Surrogate-model predictions

With ML-estimated r2SCAN+rVV10, we obtain for Pnma IrGe(101) on Fm-3m CaO(100) (remark: this method failed a lab check: work of separation) a W_sep of 0.9 J m⁻². With ML-estimated r2SCAN+rVV10, we obtain for Mo2GaC(0001) on a Zr2Se(010) substrate a W_sep of 3.7 J m⁻². Calculations on Cr2O3(01-12) on a Sr2Sn(100) substrate with ML-estimated r2SCAN+rVV10 yield a W_sep of 1.8 J m⁻². Calculations on Ni(111) on a Si2N2O(010) substrate with ML-estimated r2SCAN+rVV10 (remark: this method failed a lab check: work of separation) yield a W_sep of 2.3 J m⁻². Calculations on Nb6C5(110) on an YGe(001) substrate with ML-estimated r2SCAN+rVV10 yield a W_sep of 2.6 J m⁻². With ML-estimated r2SCAN+rVV10, we obtain for WB2(0001) on a Li3N(10-10) substrate (remark: this method failed a lab check: work of separation) a W_sep of 2.3 J m⁻². Calculations on Cr3Si(111) on a RbCl(100) substrate with ML-estimated r2SCAN+rVV10 (remark: this method failed a lab check: work of separation) yield a W_sep of 0.6 J m⁻². Calculations on Cmmm Ta5B6(010) on P63/mmc Hf(10-11) with ML-estimated r2SCAN+rVV10 yield a W_sep of 5.4 J m⁻². With ML-estimated r2SCAN+rVV10, we obtain for Gd2BiO2(101) on a TlAgTe(100) substrate (remark: this method failed a lab check: work of separation) a W_sep of 0.7 J m⁻². Calculations on Pm-3m TaIr3(111) on Pm-3m HfIr3(100) with ML-estimated r2SCAN+rVV10 yield a W_sep of 5.6 J m⁻². Calculations on LiGa(100) on a CaSe(100) substrate with ML-estimated r2SCAN+rVV10 (remark: this method failed a lab check: work of separation) yield a W_sep of 0.9 J m⁻². With ML-estimated r2SCAN+rVV10, we obtain for LaSn3(111) on a Si(111) substrate (remark: this method failed a lab check: work of separation) a W_sep of 2.2 J m⁻². Calculations on ZnSiO3(100) on a LaCrO3(110) substrate with ML-estimated r2SCAN+rVV10 yield a W_sep of 1.8 J m⁻². Calculations on BaNiF6(11-20) on a SnSe(100) [Pnma] substrate with ML-estimated r2SCAN+rVV10 yield a W_sep of 0.8 J m⁻². Calculations on Rb2PtC2(10-10) on a CuBS2(101) substrate with ML-estimated r2SCAN+rVV10 yield a W_sep of 0.6 J m⁻². With ML-estimated r2SCAN+rVV10, we obtain for AlN(10-10) on a ZnO2H2(001) substrate a W_sep of 2.2 J m⁻².